Estimates for ideal, clean interfaces

ML-r²SCAN+rVV10 run on Ti(0001) on MoN(10−10) (δ-MoN structure) (remark: this method has passed no lab check, and failed one on pairs that react) finished: W_sep = 4.96 J/m2
ML-r²SCAN+rVV10 run on Cmcm ZrGe2(010) on Pnma TiSi(110) finished: W_sep = 2.44 J/m2
ML-r²SCAN+rVV10 run on wurtz-stannite Cu2ZnSiS4(010)/tetragonal Cs2HgO2(001) finished: W_sep = 0.24 J/m2
ML-r²SCAN+rVV10 run on hexagonal Hf(0001)/rhombohedral SrCN2(01-12) (remark: this method failed a lab check: work of separation) finished: W_sep = 1.33 J/m2
ML-r²SCAN+rVV10 run on tetragonal Mo5Si3(110)/hexagonal Ti(10-10) finished: W_sep = 5 J/m2
ML-r²SCAN+rVV10 run on C15 YPt2(111)/cubic ScSe(100) finished: W_sep = 2.11 J/m2
ML-r²SCAN+rVV10 run on fcc Ag(110)/fcc Cu(100) finished: W_sep = 2.39 J/m2
ML-r²SCAN+rVV10 run on P63/mcm Hf5Al3N(10-11) on Fm-3m AcH2(110) finished: W_sep = 1.55 J/m2
ML-r²SCAN+rVV10 run on Cr(110) on MoSi2(110) (molybdenum disilicide structure) (remark: this method has passed no lab check, and failed one on pairs that react) finished: W_sep = 4.49 J/m2
ML-r²SCAN+rVV10 run on film of Au(001) on Ga-terminated Ti2GaC(0001) (remark: this method has passed no lab check, and failed one on pairs that react) finished: W_sep = 2.68 J/m2
ML-r²SCAN+rVV10 run on orthorhombic SrRuO3(010)/tetragonal PaAs2(001) finished: W_sep = 4.13 J/m2
ML-r²SCAN+rVV10 run on film of Ca(001) on CoSi(110) (remark: this method has passed no lab check, and failed one on pairs that react) finished: W_sep = 2.28 J/m2